Estimates for ideal, clean interfaces

TaNi3(010)/Ti(0001) by estimated r2SCAN+rVV10 => ideal work of separation (W_sep) 5.37 J m⁻²
Bi2In4S9(001)/YF3(010) by estimated r2SCAN+rVV10 => ideal work of separation (W_sep) 0.52 J m⁻²
F-43m AlAs(111)A on F-43m CuBr(111)A by estimated r2SCAN+rVV10 => ideal work of separation (W_sep) 1.21 J m⁻²
Cmcm ScSi(111) on Fm-3m VN(100) by estimated r2SCAN+rVV10 => ideal work of separation (W_sep) 1.65 J m⁻²
Pm-3m LaAlO3(110) on P-4m2 HgCdTe2(100) [zincblende (110)] by estimated r2SCAN+rVV10 => ideal work of separation (W_sep) 0.46 J m⁻²
Ru(0001)/N-terminated Ti3AlN(001) stack by estimated r2SCAN+rVV10 (remark: this method has passed no lab check, and failed one on pairs that react) => separation work 4.51 J m⁻²
Ibam SiSe2(010) on R-3m LaCuO2(01-12) by estimated r2SCAN+rVV10 => ideal work of separation (W_sep) 0.35 J m⁻²
BaI2(101)/CaSb2O6(10-11) by estimated r2SCAN+rVV10 => ideal work of separation (W_sep) 0.67 J m⁻²
BaMg2As2(0001)/Cu2ZnGeS4(001) by estimated r2SCAN+rVV10 => ideal work of separation (W_sep) 1.02 J m⁻²
P6/mmm SrPd5(0001) on Fm-3m KBr(100) by estimated r2SCAN+rVV10 (remark: this method failed a lab check: work of separation) => ideal work of separation (W_sep) 0.68 J m⁻²
Fm-3m Ni(111) on P312 SrGeTeO6(11-22) by estimated r2SCAN+rVV10 (remark: this method failed a lab check: work of separation) => ideal work of separation (W_sep) 1.8 J m⁻²
Ir(100)/Pt2Si(112) by estimated r2SCAN+rVV10 => ideal work of separation (W_sep) 4.36 J m⁻²
Mo(100)/ThNi2(10-11) by estimated r2SCAN+rVV10 => ideal work of separation (W_sep) 3.67 J m⁻²
Re(0001)/β-gallia-type Ga2O3(100) stack by estimated r2SCAN+rVV10 (remark: this method failed a lab check: a work of adhesion's change between two substrates) => separation work 1.1 J m⁻²
Fm-3m LaS(100) on Pm-3m BaSnO3(100) by estimated r2SCAN+rVV10 (remark: this method failed a lab check: work of separation) => ideal work of separation (W_sep) 2.74 J m⁻²
Co2AlSi2(0001)/InGaZnO4(11-20) by estimated r2SCAN+rVV10 (remark: this method failed a lab check: work of separation) => ideal work of separation (W_sep) 1.74 J m⁻²
CoGa(110)/ZnGeAs2(110) by estimated r2SCAN+rVV10 (remark: this method failed a lab check: work of separation) => ideal work of separation (W_sep) 1.65 J m⁻²
CrO2(101)/TiO2(101) (P42/mnm) by estimated r2SCAN+rVV10 (remark: this method failed a lab check: work of separation) => ideal work of separation (W_sep) 2.85 J m⁻²
Co(0001)/N-terminated Ti3AlN(001) stack by estimated r2SCAN+rVV10 (remark: this method has passed no lab check, and failed one on pairs that react) => separation work 3.48 J m⁻²
LiZn(111)/MgI2(0001) by estimated r2SCAN+rVV10 (remark: this method failed a lab check: work of separation) => ideal work of separation (W_sep) 0.3 J m⁻²
InTe(111)/YIr2(111) by estimated r2SCAN+rVV10 => ideal work of separation (W_sep) 2.32 J m⁻²
ZrNi3(0001)/MgF2(101) by estimated r2SCAN+rVV10 (remark: this method failed a lab check: work of separation) => ideal work of separation (W_sep) 1.1 J m⁻²
Fm-3m Ag(100) on I4/mmm Th2N2Te(103) by estimated r2SCAN+rVV10 (remark: this method failed a lab check: work of separation) => ideal work of separation (W_sep) 1.1 J m⁻²
Mo3Si(110)/ZrRh3(111) by estimated r2SCAN+rVV10 => ideal work of separation (W_sep) 4.56 J m⁻²
Ti3InN(100)/CdTe(100) by estimated r2SCAN+rVV10 (remark: this method failed a lab check: work of separation) => ideal work of separation (W_sep) 1.77 J m⁻²
cubic TaN(100)/Rb2Te(111) by estimated r2SCAN+rVV10 (remark: this method failed a lab check: work of separation) => ideal work of separation (W_sep) 0.26 J m⁻²
Pmmn RuB2(001) on P6/mmm LaCu2(10-10) by estimated r2SCAN+rVV10 => ideal work of separation (W_sep) 3.55 J m⁻²
rhombohedral LaAlO3(10-14)/Rh2O3(001) by estimated r2SCAN+rVV10 => ideal work of separation (W_sep) 2.26 J m⁻²
HfSi(001)/RuO2(100) by estimated r2SCAN+rVV10 => ideal work of separation (W_sep) 3.88 J m⁻²
Ni2In3(10-10)/LaSeF(10-12) by estimated r2SCAN+rVV10 (remark: this method failed a lab check: work of separation) => ideal work of separation (W_sep) 1.2 J m⁻²
P4/mmm TaRu(101) on P42/mnm ZnSb2O6(100) by estimated r2SCAN+rVV10 (remark: this method failed a lab check: work of separation) => ideal work of separation (W_sep) 4.45 J m⁻²
R-3 BaSnF6(01-12) on P3121 GeO2(01-11) by estimated r2SCAN+rVV10 => ideal work of separation (W_sep) 1.35 J m⁻²